compound  symmetry  case  theory  remark  result
barium chromium sulfide (Ba2CrS5)  Pna21, #33  -  ML-r2SCAN+U  -  static dielectric constant 15.1
P31c Si3N4(10-10) on Fm-3m PbSe(110)  -  -  ML-r2SCAN+rVV10 with HSE06 band edges  -  valence offset (film less substrate) -1.71 eV
Sr2Si5N8  Pmn21  -  ML-r2SCAN+rVV10  -  mean electron effective mass 0.88 m_e
MgAl3PdN5  Cmc21  Re on Pd's site  an ML model of the study of a defect (r2SCAN, against HSE06's band edges, with one trapped carrier's self-interaction removed)  further charges may be stable  defect's formation energy in mid-gap, under the growth that favours it 2.11 eV
strontium iridium oxide (Sr2IrO6)  Fm-3m, #225  (221)-oriented surface  ML-DFT (r2SCAN)  -  work function 5.64 eV
Al3Mn on amorphous HfO2  -  -  ML-DFT (r2SCAN)  a learned potential made the glass; this method failed a lab check  effective work function 3.43 eV
crystalline MoZrN2 on a-ZrO2  -  -  ML-DFT (r2SCAN)  a learned potential made the glass  unrelaxed work of separation 2.76 J/m²
CdZnTe2(001)/ZrPd3 interface  -  -  ML-r2SCAN with HSE06 band edges  this method failed a lab check  electron barrier 0.74 eV